{"formula": "Cs2Cd3Te4", "sg": "#72", "xc": "ML-DFT-r2SCAN", "hole effective mass along the c axis [m₀]": 1.55}